Values estimated by a neural network for materials that may not exist (not first-principles results).

- orthorhombic As$_{3}$VP$_{2}$S$_{2}$ (space group Cmm2, orthorhombic): ML-r²SCAN+rVV10 average LTC at room temperature excluding isotope scattering, from r2SCAN Boltzmann transport calculations 9.9 W/mK
- bcc tantalum, silicon dissolved at low concentration: ML-r²SCAN heat of solution ΔH$_{sol}$ from the pure element -0.68 eV
- monoclinic BaGaSbO$_{5}$ (space group C2/c, monoclinic): ML-HSE06 high-frequency dielectric constant 3.47
- hexagonal In$_{3}$Sb$_{9}$Pd$_{4}$Rh$_{2}$ (space group P$\bar{6}$2m, hexagonal): ML-r²SCAN+rVV10 estimated E$_{g}$ 0.00 eV
- GaAs$_{0.5}$P$_{0.25}$Sb$_{0.25}$/Ga$_{0.25}$Al$_{0.75}$As heterojunction (substrate: InP(001)): ML-HSE06 with spin–orbit coupling (remark: this method failed a lab check) valence band offset ΔE$_{v}$ (positive if lower in the second layer) 0.55 eV
- ScB$_{12}$/InGaAs$_{2}$(001) stack: ML-r²SCAN with HSE06 band edges (remark: this method failed a lab check) Schottky barrier Φ$_{n}$ -0.21 eV
- orthorhombic NbV$_{2}$Ga$_{10}$Sn$_{5}$ (space group Amm2, orthorhombic), (010) facet: ML-r²SCAN workfunction 4.27 eV
- Sr15TiO17 (space group Pmm2): ML-r²SCAN and r²SCAN+rVV10 ε(0) 15.2
- Rb6FeRh2F15 (space group Fmm2): ML-r²SCAN m$_{h}$ 31.1 m0
- In0.125Al0.875Sb/In0.6875Ga0.3125As0.5625Sb0.4375 on InAs(001): ML-HSE06 with spin–orbit coupling (remark: this method failed a lab check) conduction band offset ΔE$_{c}$ (positive if lower in the first layer) -1.08 eV
- Si–Ca–O–N glass (25.8 at.% Si, 14.5 at.% Ca, 46.5 at.% O and 13.1 at.% N): ML-r²SCAN (remark: a learned potential made the glass) DC dielectric constant 8.7
- rhombohedral Ca$_{3}$Nb$_{2}$O$_{8}$ (space group R$\bar{3}$m, rhombohedral): ML-HSE06 high-frequency dielectric constant 3.34